Ti$_{0.7}$P$_{0.07}$N$_{0.23}$ glass (2.023 g/cm3) was studied in ML-r2SCAN+rVV10 (remark: a learned potential made the glass), where its Young's modulus of elasticity equals 159 GPa.
Within ML-r2SCAN+rVV10, amorphous Si66K17Na17 oxide (remark: a learned potential made the glass) is found to have a Young's modulus of elasticity of 44 GPa.